Surrogate-model predictions

tetragonal YPO₄(110)/tetragonal TbPO₄(110) junction by estimated r2SCAN+rVV10 => work of separation 1.29 J/m²
Cu3Au-type HfIr₃(100)/face-centered cubic Pd(111) junction by estimated r2SCAN+rVV10 => work of separation 5.15 J/m²